Machine-learning estimates for materials that may not exist (not simulated directly)

According to ML-r²SCAN+rVV10, amorphous SiO<sub>2</sub>-HfO<sub>2</sub> (48 mol% HfO<sub>2</sub>, balance SiO<sub>2</sub>) (remark: a learned potential made the glass) has a mass density of 5.39 g/cm3.

At the ML-r²SCAN with hybrid band edges level, amorphous Si0.6Sm0.4O1.8 on monolayer MoS2 (remark: a learned potential made the glass; this method failed a lab check; 4f levels left out) shows a barrier height for electrons going from MoS<sub>2</sub> to Si<sub>0.6</sub>Sm<sub>0.4</sub>O<sub>1.8</sub> of 2.94 eV.

At the ML-r2SCAN level, a crystalline TiVN<sub>2</sub> gate electrode on a-HfO<sub>2</sub> (remark: a learned potential made the glass) shows an unrelaxed work of separation of 1.68 J/m².

At the ML-r²SCAN+rVV10 level, amorphous Si64La27Mg9 oxide (remark: a learned potential made the glass) shows a mass density of 3.70 g/cm3.

At the ML-RPBE level, the (001) surface plane of Ni<sub>2</sub>MnGe<sub>3</sub> (Pnma) shows a ΔE<sub>ads</sub>(CO) at the RPBE level of -0.99 eV.

At the ML model of a dielectric-dependent hybrid with spin–orbit coupling level, CaHfO3/Ba0.5Ca0.5SnO3 on NdScO3(001) (remark: this method failed a lab check) shows a barrier height for electrons going from CaHfO<sub>3</sub> to Ba<sub>0.5</sub>Ca<sub>0.5</sub>SnO<sub>3</sub> of -2.90 eV.

According to ML-HSE06, BiPr<sub>8</sub>Cs<sub>24</sub>Sb<sub>15</sub>O<sub>48</sub> (P3m1) (remark: 4f levels left out) has a predicted energy gap of 3.56 eV.

At the ML-r²SCAN+rVV10 level, Ti<sub>5</sub>NaO<sub>4</sub> (P-3m1) shows a predicted energy gap of 0.00 eV.

According to ML-r2SCAN, Au<sub>3</sub>MnSr<sub>2</sub>As<sub>3</sub> (Imm2) has a shear modulus G of 26.8 GPa.

According to ML-HSE06, Ba on Ra's site in RaCa3Nb4F28 (Pca21) (remark: further charges may be stable) has a (0/+1) defect level above the top of the valence band of 1.56 eV.

According to ML-r²SCAN+rVV10 with HSE06 band edges, O on Se's site in Mg2TeSe (Cm) (remark: further charges may be stable) has a (-1/0) defect level above the top of the valence band of 2.91 eV.

According to ML-r²SCAN+rVV10, Zn<sub>4</sub>TeSe<sub>3</sub> (Pmn2<sub>1</sub>) has a predicted energy gap of 1.83 eV.